Machine-learning estimates, not calculations

[ML-HSE06] m-HfO2, first-neighbour pair formed by one Lu atom in place of a host Hf atom and substitutional Mg on the Hf site: binding energy of the pair in charge state 0 = 0.74 eV
[ML-HSE06] monoclinic ZrO2 (P21/c), nearest-neighbor pair of C at an O site and substitutional B on the Zr sublattice: binding energy in the neutral charge state = 4.5 eV
[surrogate HSE06] α-Al2O3, Na_Al-W_Al complex: stabilization energy of the pair in Na_Al(-1) + W_Al(+3) → Na_Al–W_Al(+2) = 1.72 eV
[surrogate HSE06] Hf0.5Zr0.5O2 in hafnia's polar orthorhombic form, with Hf and Zr in alternate (001) planes, N_O-Se_O complex: complex binding energy for total charge -3 = 0.02 eV
[ML-HSE06] SiC, Lu_Si-V_Si pair carrying total charge +3, 4H: long-range migration barrier = 5.12 eV
[surrogate HSE06] β-Ga2O3, Re on the Ga site paired with W in place of one Ga atom (remark: shallow levels aren't counted): E(+1/0) − E_VBM = 3.62 eV
[ML-predicted HSE06] α-quartz SiO2, substitutional N on the O sublattice beside substitutional Ca on the Si sublattice: binding energy associated with Ca_Si(0) + N_O(+1) → Ca_Si–N_O(+1) = 3.72 eV
[ML-estimated r2SCAN] wurtzite GaN, Zr_Ga + V_Ga complex [-2]: long-range migration barrier = 2.34 eV
[ML-predicted HSE06] diamond cubic Si (Fd-3m), first-neighbour pair formed by interstitial Fe and substitutional As on the Si site (remark: shallow levels aren't counted): distance of the +1/0 level below the conduction band = 0.09 eV
[estimated HSE06] wurtzite AlN, single P atom replacing N paired with the Mg-on-Al substitution at nearest-neighbour distance: binding energy (positive if they attract) (Fermi level at the conduction band's bottom) = -0.16 eV
[ML-estimated r2SCAN] BN (F-43m), Se migration by the vacancy mechanism, zinc-blende, on N's site, paired with a vacancy of N, charge +2: rate-limiting migration barrier = 7.51 eV